ML estimates for materials that may not exist

rhombohedral Pb5Zr3Ti2O15 (space group R3m) by ML-DFT-r2SCAN => vibrational free energy (100 K) 50 meV/atom
orthorhombic Cu3TaTe2Se2 (space group Cmm2) by ML-DFT-r2SCAN => highest polar longitudinal frequency 276 cm-1